Properties predicted by machine learning for known or invented materials.

1. trigonal Ta2PdO7 [P-31c]: ML-r²SCAN+rVV10 predicted band-gap energy 1.3 eV
2. monoclinic In2Ca3N4 [C2/c], V_N×, N-rich: ML-DFT (r2SCAN) formation energy E_f 1.5 eV
3. β-AlIn0.25Ga0.75O3/β-Ga2O3 heterostructure on β-Al1.25In0.5Ga0.25O3(001): an ML model of a dielectric-dependent hybrid + spin-orbit coupling (remark: this method failed a lab check) ΔE_c (β-Ga2O3 relative to β-AlIn0.25Ga0.75O3) -0.5 eV
4. Zn0.3125Cd0.6875Se/In0.5Ga0.5As on GaAs(110): ML-HSE06 + spin-orbit coupling (remark: this method failed a lab check) ΔE_c (In0.5Ga0.5As relative to Zn0.3125Cd0.6875Se) 0.1 eV
5. Cmcm BaPdS2(010)/Fm-3m K2Se(110) stack, coincidence cell 2: ML-r²SCAN+rVV10 (remark: this method failed a lab check) ideal work of separation 0.4 J/m^2
6. Pnma SrV2O6(100)/P3221 SiO2(10-10) stack: ML-r²SCAN+rVV10 (remark: this method failed a lab check) ideal work of separation 1.5 J/m^2
7. orthorhombic Ag3Pr2CsTe5 [Cmcm], V_Cs: ML-r²SCAN with HSE06 band edges (remark: further charges may be stable; 4f levels left out) ε(0/−1) − E_v 0.0 eV
8. CaSiN2 [R-3m], (10-14) surface: ML-r²SCAN+rVV10 ionisation energy 3.5 eV
9. amorphous Al0.64Si0.36O1.557N0.082: ML-DFT (r2SCAN) (remark: a learned potential made the glass) predicted energy gap including band tails 3.9 eV
10. tetragonal Ga2Mg2RaN4 [P4/m], (120) slab: ML-DFT (r2SCAN) ionisation energy 2.7 eV
11. cubic ZnPbRbBr5 [P213]: ML-DFT (r2SCAN) heat of formation -1.3 eV atom⁻¹
12. orthorhombic MgCaSrAs2 [Cmc21], at 300 K: ML-r²SCAN+rVV10 isotope-pure lattice thermal conductivity (LTC) 2.9 W/(m K)